Rough figures, taken from calculations and perturbed at random.

For B in place of Al or Ga at the interface of Al0.5Ga0.5As on GaAs(001) (0.78×10¹⁴ per cm²), the approximate r²SCAN band offset shift (Al0.5Ga0.5As − GaAs) is about 0.02 eV.
In approximate r²SCAN, the band offset shift (AlAs − GaAs) associated with Bi substituting for As at the AlAs/GaAs(001) heterointerface (0.78×10¹⁴/cm²) is 0.0 eV.
Turning to the Al0.25Ga0.75As/GaAs(001) heterojunction with an interfacial Cl interstitial (1.56×10¹⁴/cm²), the approximate HSE band offset shift (Al0.25Ga0.75As − GaAs) amounts to about 0.06 eV.
Next is Sb substituting for As at the In0.5Al0.5As/In0.5Ga0.5As(001) heterointerface (1.44×10¹⁴/cm²), where approximate HSE puts the band offset shift (In0.5Al0.5As − In0.5Ga0.5As) at -0.02 eV.
Going by approximate r²SCAN, the change in the band offsets of Ge relative to Si0.25Ge0.75 for C_Ge or C_Si at the Ge/Si0.25Ge0.75(001) heterointerface (1.59×10¹⁴/cm²) (remark: the alloy is an ordered stand-in) should be -0.02 eV.
For substitutional Sc on the Al, Ga or In site at the In0.5Al0.5P/In0.5Ga0.5P(001) heterointerface (1.55×10¹⁴/cm²), the band offset shift (In0.5Al0.5P − In0.5Ga0.5P) expected from approximate HSE is 0.01 eV.
Method: approximate r²SCAN; property: band offset shift (InAs − GaSb); structure: N substituting for Sb at the InAs/GaSb(001) heterointerface (0.66×10¹⁴/cm²); value: 0.04 eV.
According to approximate r²SCAN, the band offset shift (In0.5Al0.5P − In0.5Ga0.5P) for substitutional Fe on the Al, Ga or In site at the In0.5Al0.5P/In0.5Ga0.5P(001) heterointerface (1.55×10¹⁴/cm²) equals about -0.01 eV.
Next is Bi substituting for As at the Al0.25Ga0.75As/GaAs(001) heterointerface (1.56×10¹⁴/cm²), where approximate HSE puts the band offset shift (Al0.25Ga0.75As − GaAs) at about 0.00 eV.
When substitutional Sc on the Al, Ga or In site at the In0.5Al0.5P/In0.5Ga0.5P(001) heterointerface (1.55×10¹⁴/cm²) is treated with approximate r²SCAN, the band offset shift (In0.5Al0.5P − In0.5Ga0.5P) is about 0.02 eV.
This section concerns Si0.5Ge0.5 on (110) Si with Sn substitution for either Ge or Si at the interface (1.19×10¹⁴/cm²) (remark: the alloy is an ordered stand-in), whose change in ΔEv and ΔEc (Si0.5Ge0.5 − Si) in approximate HSE is 0.01 eV.
Note on Bi substituting for P at the In0.5Al0.5P/In0.5Ga0.5P(001) heterointerface (1.55×10¹⁴/cm²): band offset shift (In0.5Al0.5P − In0.5Ga0.5P) with approximate r²SCAN is about 0.02 eV.
Next is Fe in place of Al or Ga at the interface of Al0.25Ga0.75N on GaN(0001) (2.85×10¹⁴ per cm²), where approximate HSE puts the band offset shift (Al0.25Ga0.75N − GaN) at about 0.00 eV.
For the impurity-induced band-offset change (Ge minus Si) of Sn in place of Ge or Si at the interface of Ge on Si(111) (1.95×10¹⁴ per cm²), approximate r²SCAN yields -0.01 eV.
